Compound, Symmetry, Method, Largest phonon band gap [1/cm]
CoCa4O6, "R-3c, No. 167", ML-r2SCAN+U, 4
SnMg4Ge, "R-3m, No. 166", ML-r²SCAN, 2